Estimates, from a fitted model

For each compound: ML-estimated transverse sound velocity [m/s]; ML-estimated enthalpy of formation [eV/at.]; ML-estimated bulk modulus B [gigapascals]
Be$_{1.92}$Ca$_{0.08}$SiO$_{4}$ is 5680 -3.2 190
Cl1 N1 Sr1 is 2499 -1.7 44
Co$_{3}$Sn$_{0.47}$In$_{1.53}$S$_{2}$ is 2926 -0.39 100
Se$_{0.08}$Zr$_{0.92}$ is 2499 -0.32 100
Er2 Ga1 Mg3 Ni2 is 2326 -0.39 66
Co2 Sn2 Ti1 Zn1 is 2800 -0.28 130
F3 I1 is 1407 -1.3 13
C1 S1 V2 [P6$_{3}$/mmc, hexagonal] is 4478 -0.78 200
SrCo$_{0.97}$Ni$_{1.03}$As$_{2}$ [I4/mmm, tetragonal] is 2275 -0.65 65
Ga2 K3 P5 Sr3 is 2502 -0.8 34
Ni$_{2}$Si$_{0.264}$Ge$_{0.176}$Sn$_{0.55}$Bi$_{0.01}$ is 2502 -0.32 160
Br3 Ca4 F5 is 2524 -3.6 44
H2 O2 Sr1 is 2541 -2.0 32
HoPd0.97Co0.03Sb is 2293 -1.2 100
Ca1 H4 O6 Se1 is 2469 -1.5 40
Hg2 S4 Si1 is 1736 -0.50 42
Zn$_{0.74}$Fe$_{0.171}$Co$_{0.009}$Ca$_{0.08}$Al$_{1.99}$O$_{4}$ is 4847 -3.1 210
Tb$_{0.25}$Nd$_{0.75}$ is 1614 -0.06 34
Mn$_{5}$Si$_{0.53}$P$_{0.47}$B$_{2}$ is 4153 -0.42 170
Ba2CdSb2 [P63/mmc] is 1839 -1.0 34
Si3 Sn1 Te4 is 1749 -0.19 30
C1 Mo1 is 5150 -0.19 350
Cs2 F4 Pb1 is 1364 -2.7 21
Si3 V1 is 5516 -0.31 150
YbHf2TiO2 [F-43m] is 2708 -2.1 160
Fe5Ir8 is 2963 -0.08 270
As1 O3 S2 is 1896 -1.0 15